Surrogate-model predictions

{"formula": "PrH2 (111) on an AuSn (10-10) substrate", "xc": "estimated r²SCAN+rVV10", "W_sep [J/m2]": 1.39}
{"formula": "I4/mmm In(110) on P63/m Ti3Se4(10-10)", "xc": "estimated r²SCAN+rVV10", "W_sep [J/m2]": 1.14}
{"formula": "P-6m2 WN(10-10) on I4/mmm Y2BiO2(101)", "xc": "estimated r²SCAN+rVV10", "W_sep [J/m2]": 1.31}
{"formula": "Bi2O2Te (103) on a BaZrN2 (001) substrate", "xc": "estimated r²SCAN+rVV10", "W_sep [J/m2]": 0.88}
{"formula": "Li2Te (111) on an AgCuS (001) substrate", "xc": "estimated r²SCAN+rVV10", "W_sep [J/m2]": 0.61}
{"formula": "KLuS2 (10-14) on a KTaO3 (110) substrate", "xc": "estimated r²SCAN+rVV10", "W_sep [J/m2]": 0.71}
{"formula": "I4/mmm Sr4P2O(101) on R-3m Ba2PCl(01-12)", "xc": "estimated r²SCAN+rVV10", "W_sep [J/m2]": 0.97}
{"formula": "Fm-3m Co2MnGe(100) on Fm-3m NdSe(100)", "xc": "estimated r²SCAN+rVV10", "W_sep [J/m2]": 2.53}
{"formula": "IrAs3 (110) on a PbS (110) substrate", "xc": "estimated r²SCAN+rVV10", "W_sep [J/m2]": 1.22}
{"formula": "AuSn4 (001) on a Si (111) substrate", "xc": "estimated r²SCAN+rVV10", "remark": "this method failed a lab check: work of separation", "W_sep [J/m2]": 2.01}
{"formula": "CoSi2 (111) on a HfN (100) substrate", "xc": "estimated r²SCAN+rVV10", "W_sep [J/m2]": 2.57}
{"formula": "AgBr (111) on a Ta3N5 (001) substrate", "xc": "estimated r²SCAN+rVV10", "W_sep [J/m2]": 1.12}
{"formula": "Pd3Sn (100) on a PbZrO3 (100) substrate", "xc": "estimated r²SCAN+rVV10", "remark": "this method failed a lab check: work of separation", "W_sep [J/m2]": 1.06}
{"formula": "TmIn3 (110) on a Na2Te (110) substrate", "xc": "estimated r²SCAN+rVV10", "remark": "this method failed a lab check: work of separation", "W_sep [J/m2]": 0.71}
{"formula": "Si3Ge (210) [diamond structure (310)] on a KInTe2 (110) substrate", "xc": "estimated r²SCAN+rVV10", "W_sep [J/m2]": 1.15}
{"formula": "VN (100) on a ZnAs (001) substrate", "xc": "estimated r²SCAN+rVV10", "remark": "this method failed a lab check: work of separation", "W_sep [J/m2]": 0.87}